Machine-learning estimates, not calculations

Within ML-r2SCAN+rVV10, Cmcm BaPd(010) on I4/mmm Ca4As2O(101) (remark: this method failed a lab check: work of separation) is found to have a W_sep of 0.83 J m⁻².
Fm-3m DyH2(110) on P-31m PbSb2O6(10-11) was studied in ML-r2SCAN+rVV10 (remark: this method failed a lab check: work of separation), where its W_sep equals 2.49 J m⁻².
Within ML-r2SCAN+rVV10, an In(110)/Ca₄As₂O(101) junction (remark: this method failed a lab check: work of separation) is found to have a W_sep of 0.98 J m⁻².
Within ML-r2SCAN+rVV10, an As₂Te₃(001)/BiI₃(011̄2) junction is found to have a W_sep of 0.23 J m⁻².
Within ML-r2SCAN+rVV10, an Al(100)/SnTe(100) junction (remark: this method failed a lab check: work of separation) is found to have a W_sep of 0.83 J m⁻².
Fd-3m YNi2(100) on Fm-3m Co(110) was studied in ML-r2SCAN+rVV10, where its W_sep equals 3.63 J m⁻².
Within ML-r2SCAN+rVV10, Cmcm VB(010) on I41/amd ThSiO4(110) (remark: this method failed a lab check: work of separation) is found to have a W_sep of 1.78 J m⁻².
Within ML-r2SCAN+rVV10, a RhSi(100)/LaBi(100) junction is found to have a W_sep of 1.97 J m⁻².
Within ML-r2SCAN+rVV10, Pd(001) deposited on TiO2-terminated BaTiO₃(001) (remark: this method failed a lab check: a work of adhesion's change between two substrates) is found to have a W_sep of 1.54 J m⁻².
P-3m1 TiTe2(0001) on Pm-3m Ca3PN(110) was studied in ML-r2SCAN+rVV10 (remark: this method failed a lab check: work of separation), where its W_sep equals 0.85 J m⁻².
Within ML-r2SCAN+rVV10, an YPt₃(111)/LaB₆(111) junction is found to have a W_sep of 3.91 J m⁻².
Ce(111) deposited on Mo₂B(101) was studied in ML-r2SCAN+rVV10 (remark: this method has passed no lab check, and failed one on pairs that react), where its W_sep equals 3.73 J m⁻².
Within ML-r2SCAN+rVV10, P-6m2 MoP(10-10) on I-42d CuAlTe2(110) (remark: this method failed a lab check: work of separation) is found to have a W_sep of 0.84 J m⁻².
Within ML-r2SCAN+rVV10, a Hf₃AlN(021)/monoclinic Ga₂O₃(100) junction (remark: this method failed a lab check: work of separation) is found to have a W_sep of 2.47 J m⁻².
Within ML-r2SCAN+rVV10, a ZnSe₂(100)/ScPdSb(100) junction is found to have a W_sep of 1.35 J m⁻².
Within ML-r2SCAN+rVV10, a PtCoO₂(011̄2)/Ta₂C(0001) junction is found to have a W_sep of 4.45 J m⁻².
a Pt₆Si₅(001)/ThN(100) junction was studied in ML-r2SCAN+rVV10, where its W_sep equals 2.99 J m⁻².
Within ML-r2SCAN+rVV10, a SrHfO₃(010)/Cu₃TaSe₄(100) junction is found to have a W_sep of 1.07 J m⁻².
a LaOBr(001)/SrHBr(001) junction was studied in ML-r2SCAN+rVV10, where its W_sep equals 0.51 J m⁻².
a WTe₂(001)/Tm(101̄1) junction was studied in ML-r2SCAN+rVV10, where its W_sep equals 2.02 J m⁻².
Within ML-r2SCAN+rVV10, a La₂BiO₂(101)/Cr₂AlC(0001) junction is found to have a W_sep of 2.23 J m⁻².
P4/mmm NbRu(110) on R-3c NaNO3(0001) was studied in ML-r2SCAN+rVV10 (remark: this method failed a lab check: work of separation), where its W_sep equals 3.16 J m⁻².
a Pd₇Se₄(110)/Co₂MnSi(111) junction was studied in ML-r2SCAN+rVV10, where its W_sep equals 3.3 J m⁻².
a Th(100)/CuInSe₂(110) junction was studied in ML-r2SCAN+rVV10 (remark: this method failed a lab check: work of separation), where its W_sep equals 2.23 J m⁻².
Within ML-r2SCAN+rVV10, a PtTe(0001)/V₂C(010) junction is found to have a W_sep of 2.01 J m⁻².
Within ML-r2SCAN+rVV10, an Y₂C(0001)/ZrCoBi(100) junction (remark: this method failed a lab check: work of separation) is found to have a W_sep of 2.21 J m⁻².
a Ho(101̄0)/Sr₃Sn₂O₇(100) junction was studied in ML-r2SCAN+rVV10 (remark: this method failed a lab check: work of separation), where its W_sep equals 1.4 J m⁻².
Ce(001) on Mo-ended Mo3Si(110) (A15 structure) was studied in ML-r2SCAN+rVV10 (remark: this method has passed no lab check, and failed one on pairs that react), where its W_sep equals 3.86 J m⁻².
Within ML-r2SCAN+rVV10, a TaB(010)/SnO₂(110) junction (remark: this method failed a lab check: work of separation) is found to have a W_sep of 3.71 J m⁻².
Within ML-r2SCAN+rVV10, Pm-3m CuAu3(111) on P63/mmc Na3As(0001) (remark: this method failed a lab check: work of separation) is found to have a W_sep of 1.06 J m⁻².
an AuZn(111)/Al₅C₃N(0001) junction was studied in ML-r2SCAN+rVV10 (remark: this method failed a lab check: work of separation), where its W_sep equals 1.28 J m⁻².
Within ML-r2SCAN+rVV10, a NbTe₂(101̄)/LiPd(101̄1) junction is found to have a W_sep of 1.17 J m⁻².